Surrogate-model predictions

Formula, Functional, W_sep [J/m2]
P4/nmm BiOCl(001) on F-43m ScPtSb(100), estimated r2SCAN+rVV10, 0.56
C49 ZrSi2 (010)/α-Co2Si (100) interface, estimated r2SCAN+rVV10, 5.74
orthorhombic Ir2Si (100)/fcc Cu (100) interface, estimated r2SCAN+rVV10, 3.64
face-centered cubic Pb (100)/orthorhombic Mo2C (101) interface, estimated r2SCAN+rVV10, 2.26